Predictions of a model fitted to DFT for materials that may not exist

Calculations on Cu12Ga7Zn2Ti6Ca9 (space group No. 63) with ML-r²SCAN yield a daylight through a 10 nm film of 28.8 %.
With ML-GGA-PBEsol, we obtain for W5SiB2 (space group I4/mcm) a Young's modulus of 422 GPa.